{"formula": "InSbO3", "sg": "P41", "case": "(102) face", "xc": "ML-r2SCAN+rVV10", "surface energy per unit area [J/m²]": 0.8}
{"formula": "monolayer ZrS3 on AuAl2(111)", "xc": "ML-r2SCAN+rVV10 with HSE06 band edges", "remark": "this method failed a lab check", "φBn [eV]": 0.2}
{"formula": "Tm2Ni3CuGe4", "sg": "P-4m2", "xc": "ML-r2SCAN meta-GGA", "bare plasma frequency ωpl [eV]": 5.1}
{"formula": "Cd5TeAs2Se7", "sg": "Cm", "case": "at 300 K", "xc": "ML-r2SCAN+rVV10", "lattice thermal conductivity without isotope scattering [W/mK]": 0.8}
{"formula": "SrS2O6", "sg": "R3", "case": "(01-15) face", "xc": "ML-r2SCAN meta-GGA", "surface energy per unit area [J/m²]": 0.2}
{"formula": "Zn0.3125Cd0.6875Se/Hg0.5Cd0.3125Mg0.1875Se heterostructure, (110) orientation, at the in-plane lattice constant of InP", "xc": "ML-HSE06+SOC", "remark": "this method failed a lab check", "conduction-band offset (Hg0.5Cd0.3125Mg0.1875Se minus Zn0.3125Cd0.6875Se) [eV]": -0.5}
{"formula": "TiIr3/AlGaAs2(001) Schottky junction", "xc": "ML-r2SCAN meta-GGA", "specific interfacial energy [J/m²]": 0.8}
{"formula": "ZrN(100)/single-layer Bi2Se3 junction", "xc": "ML-r2SCAN+rVV10", "Wad (unrelaxed) [J/m²]": 1.7}